Surrogate-model predictions

P6/mmm HfB2(10-11) on Pnma Mg2SiO4(100) / estimated r2SCAN+rVV10 (remark: this method failed a lab check: work of separation) / work of separation W_sep: 1.28 J m⁻²
B₆O(0001) on Na₂S(111) / estimated r2SCAN+rVV10 / work of separation W_sep: 0.42 J m⁻²
Ga(010) on TiSi2(001) (C49 structure) / estimated r2SCAN+rVV10 (remark: this method has passed no lab check, and failed one on pairs that react) / work of separation W_sep: 1.93 J m⁻²
Fm-3m ThGe(100) on Pa-3 ZnSe2(110) / estimated r2SCAN+rVV10 (remark: this method failed a lab check: work of separation) / work of separation W_sep: 1.8 J m⁻²
I41md NbAs(001) on Fd-3m LuRh2(100) / estimated r2SCAN+rVV10 / work of separation W_sep: 4.05 J m⁻²
hexagonal NbN(101̄0) on Nb₃Sn(100) / estimated r2SCAN+rVV10 / work of separation W_sep: 2.81 J m⁻²
Mo₂C(111) on LiZnN(100) / estimated r2SCAN+rVV10 (remark: this method failed a lab check: work of separation) / work of separation W_sep: 3.24 J m⁻²
Ni₃C(112̄3) on In(110) / estimated r2SCAN+rVV10 / work of separation W_sep: 2.58 J m⁻²